Approximate values from a learned model for known or invented materials

compound  method  remark  Young's modulus [GPa]
amorphous Si60Mg25B15 oxynitride with 38% N  ML-r²SCAN+rVV10  a learned potential made the glass  123
glassy B₀.₄₄Al₀.₃₉Si₀.₁₇O₁.₅₈₅  ML-r²SCAN+rVV10  a learned potential made the glass  66
amorphous Fe41Ni43P16  ML-r²SCAN  a learned potential made the glass; the modulus is about 15% above a fully relaxed glass's  132
glassy Hf₀.₄Ta₀.₃₂Sc₀.₂₈O₂.₀₂  ML-r²SCAN+rVV10  a learned potential made the glass  127
amorphous P52O23Bi25  ML-r²SCAN+rVV10  a learned potential made the glass  38.1
melt-quenched amorphous B₁₈Co₁₇Fe₅₂Hf₁₃  ML-r²SCAN  a learned potential made the glass; the modulus is about 15% above a fully relaxed glass's  158
glassy Si₀.₅₈Mg₀.₄₂OxNy (N/(N+O) = 0.59)  ML-r²SCAN+rVV10  a learned potential made the glass  164
melt-quenched amorphous Co₆₃P₁₁Zr₂₆  ML-r²SCAN  a learned potential made the glass; the modulus is about 15% above a fully relaxed glass's  139
glassy Al₀.₅₃Si₀.₂₉La₀.₁₈O₁.₆₄₅  ML-r²SCAN+rVV10  a learned potential made the glass  98
glassy Si₀.₄₅Al₀.₄₁Y₀.₁₄OxNy (N/(N+O) = 0.05)  ML-r²SCAN+rVV10  a learned potential made the glass  104
glassy Te₀.₄₉Sn₀.₂₆Al₀.₂₅O₁.₈₇₅  ML-r²SCAN+rVV10  a learned potential made the glass  72
melt-quenched amorphous Sr₃₅Zn₆₅  ML-r²SCAN  a learned potential made the glass; the modulus is about 15% above a fully relaxed glass's  32.4
glassy Ge₃₈In₂₆S₃₆  ML-r²SCAN+rVV10  a learned potential made the glass  51.1
glassy Si₀.₆₄Y₀.₂₂Al₀.₁₄OxNy (N/(N+O) = 0.32)  ML-r²SCAN+rVV10  a learned potential made the glass  126
amorphous Sn6Se76S18  ML-r²SCAN+rVV10  a learned potential made the glass  11.8
amorphous Se60Zr40 oxide  ML-r²SCAN+rVV10  a learned potential made the glass  55
glassy Si₀.₆₉P₀.₂₅B₀.₀₆O₂.₀₉₅  ML-r²SCAN+rVV10  a learned potential made the glass  58
glassy Zn₀.₆₆Si₀.₃₄O₁.₃₄  ML-r²SCAN+rVV10  a learned potential made the glass  80
amorphous Si65Ir17P11La7 oxide  ML-r²SCAN+rVV10  a learned potential made the glass  64
glassy Hf₀.₄₇Si₀.₃₇Mg₀.₁Al₀.₀₆O₁.₈₇  ML-r²SCAN+rVV10  a learned potential made the glass  109
glassy In₀.₇₈Si₀.₁₁Ti₀.₁₁O₁.₆₁  ML-r²SCAN+rVV10  a learned potential made the glass  104
amorphous N58Al28Ba14 oxynitride with 36% N  ML-r²SCAN+rVV10  a learned potential made the glass  52.7
glassy TaOxNy (N/(N+O) = 0.1)  ML-r²SCAN+rVV10  a learned potential made the glass  104
glassy Si₀.₄₃La₀.₂₅Hf₀.₂Al₀.₁₂O₁.₈₁₅  ML-r²SCAN+rVV10  a learned potential made the glass  87
amorphous Co69Hf31 oxide  ML-r²SCAN+rVV10  a learned potential made the glass  120
amorphous Al42Hf26Zn23Sn9 oxide  ML-r²SCAN+rVV10  a learned potential made the glass  136
amorphous Ge63Tb37 oxide  ML-r²SCAN+rVV10  a learned potential made the glass  83
amorphous Sn71Fe29 oxynitride with 52% N  ML-r²SCAN+rVV10  a learned potential made the glass  105
amorphous Sb88W12 oxide  ML-r²SCAN+rVV10  a learned potential made the glass  70
glassy Si–C–N (30 at.% Si, 60 at.% C and 10 at.% N, density 2.682 g/cm³)  ML-r²SCAN+rVV10  a learned potential made the glass  252
glassy Ge₅₆Te₄₄  ML-r²SCAN+rVV10  a learned potential made the glass  34.5
glassy Pb₃₄Te₆₆  ML-r²SCAN+rVV10  a learned potential made the glass  22.2